Properties predicted by machine learning for possibly hypothetical materials (not first-principles results):

Bi6OsO12 in P-1, (011) surface by ML-r2SCAN => work function 4.0 eV
orthorhombic CsY2F7 in Cmmm, orthorhombic by ML-HSE06 => estimated band gap 8.8 eV
amorphous Ni88P12 oxide by ML-r2SCAN+rVV10 (remark: a learned potential made the glass) => density 5.1 g/cm³
Li2AuSiO4 in C2/c by ML-r2SCAN => energy of formation -2.0 eV per atom
ScIr/diamond(110) by ML-r2SCAN => interface energy 3.6 J/m²
Ca3Al2Se4 in P-3m1, (0001) surface by ML-r2SCAN => ionization potential 5.0 eV
perovskite calcium tin oxide, vanadium replacing Sn by ML-HSE06 (remark: further charges may be stable) => transition level above valence band (+1/0) 2.3 eV
Fm-3m ScS(100) on a Pmc21 AlGaN2(010) [wurtzite (10-10)] substrate by ML-r2SCAN+rVV10 with HSE06 band edges (remark: this method failed a lab check) => electron barrier 1.7 eV
monoclinic distrontium magnesium disilicate in P21/c, monoclinic by ML-HSE06 => electronic permittivity 2.7
Fm-3m TaN(100) on P-31m SrSb2O6(11-20) by ML-r2SCAN+rVV10 with HSE06 band edges (remark: this method failed a lab check) => electron barrier 0.7 eV
rhombohedral MnPt2Al4 in R-3m, rhombohedral by ML-r2SCAN => energy of formation -0.9 eV per atom
LaAl0.75Sc0.25O3/LaYO3 on PbZr0.25Hf0.75O3(001) by an ML model of a dielectric-dependent hybrid + spin-orbit coupling (remark: this method failed a lab check) => electron barrier from the first layer into the second 1.0 eV
TiS2/MoSSe monolayer (S side down) junction by ML-r2SCAN+rVV10 with HSE06 band edges (remark: this method failed a lab check) => electron barrier 1.4 eV
amorphous Al39Hf34La27 oxide by ML-r2SCAN+rVV10 (remark: a learned potential made the glass) => formation energy -3.6 eV/atom
monoclinic GdIn3(BO3)4 in C2, monoclinic by ML-HSE06 => estimated band gap 5.0 eV
NaScO$_{2}$ in No. 166, scandium antisite on the sodium site by ML-HSE06 (remark: further charges may be stable) => transition level above valence band (0/-1) 5.5 eV